We used a machine-learned model to estimate what the named method would give for every value below; these are not calculations or measurements. Some random noise has been added.

System: Si occupying one Zn site as a nearest neighbour of a single Cr interstitial in InGaZnO4 (P2/m); functional: ML-estimated HSE06; defect binding energy (pair and separate parts all uncharged, positive means bound): about -0.60 eV.
For the nearest-neighbour configuration of In occupying one Si site and the W-on-Ge substitution in SiGe, ordered as zinc blende (the real alloy is random), ML-estimated HSE06 gives the binding energy (neutral pair relative to its separate neutral parts, positive if bound) as about 0.7 eV.
Question: For Br occupying one N site adjacent to Zr occupying one Si site in β-Si3N4, what is the neutral complex binding energy in ML-estimated HSE06? Answer: 2.3 eV.
The ML-estimated r2SCAN result for the relaxed adhesion energy (work per area to split the interface, minimized over which surface keeps the impurity) of W(110) on rock salt-type MgO(001) with N at a dose of 1.1e15 cm^-2 between them (remark: not checked against measurements) is 0.4 J/m2.
For the neutral binding energy (referenced to the two isolated neutral defects, positive if pairing is favoured) of a defect pair in germanium with O at a site normally held by Ge next to substitutional Sr on the Ge site, ML-estimated HSE06 yields about 3.62 eV.
In the case of the Zr_i defect held at the vacancy-centred S2V cluster in germanium (remark: all defects neutral), the binding energy of the added interstitial from ML-estimated HSE06 is 3.39 eV.
Using ML-estimated HSE06, we find that the pair binding strength (energy by which the neutral pair lies below its separate neutral constituents) for the first-neighbour pair formed by an interstitial Al atom and one Zr atom in an interstitial position in SiGe (F-43m) is 1.4 eV.
Our ML-estimated r2SCAN estimate of the impurity-modified work of separation for the Cr(110)-on-rock salt-type VC(110) interface carrying a sheet density of 6.9e14 Al atoms per cm² (remark: not checked against measurements) is 3.5 J/m2.
